Estimates from a network trained on simulations for known or invented materials

[ML-r2SCAN meta-GGA] cubic zinc silicofluoride in #216: shear modulus = 25.2 GPa
[ML-r2SCAN meta-GGA] hexagonal Nb4InC2Sb in #187: shear modulus = 90 GPa
[ML-r2SCAN meta-GGA] triclinic lanthanum tantalum copper silicide LaTaCuSi in #2: shear modulus = 44.8 GPa
[ML-r2SCAN meta-GGA] triclinic bismuth niobate: shear modulus = 50 GPa